Ga2Ge2O7 (P2/m, no. 10); ML-DFT (r2SCAN); predicted gap slope with log volume -7.01 eV